Estimated by a model fitted to DFT

Within estimated r²SCAN+rVV10, I-43d Y2C3(110) covered by P6/mmm NdGa2(10-11) is found to have a work of separation per unit area of 1.99 J m⁻². Within estimated r²SCAN+rVV10, P6422 TaSi2(10-10) covered by Fd-3m YIr2(111) is found to have a work of separation per unit area of 4.24 J m⁻². Within estimated r²SCAN+rVV10, Cmcm Nb2B3(111) covered by P63/mmc Be(0001) is found to have a work of separation per unit area of 3.27 J m⁻². Within estimated r²SCAN+rVV10, F-43m ZnS(100) covered by Pna21 CdP2(110) is found to have a work of separation per unit area of 1.33 J m⁻². R-3m BaGeF6(01-12) covered by Im-3m Ir3Ge7(110) was studied in estimated r²SCAN+rVV10 (remark: this method failed a lab check: work of separation), where its work of separation per unit area equals 0.57 J m⁻². Within estimated r²SCAN+rVV10, P21/c Co2Al9(101) on Pm-3n Mo3Si(111) is found to have a work of separation per unit area of 4.32 J m⁻². Cmce Bi2TeO6(110) on Pca21 Bi2MoO6(110) was studied in estimated r²SCAN+rVV10, where its work of separation per unit area equals 0.98 J m⁻². the zircon-structured YPO4(100)–Sr(001) interface was studied in estimated r²SCAN+rVV10 (remark: this method failed a lab check: a work of adhesion's change between two substrates), where its interface separation energy equals 0.76 J m⁻².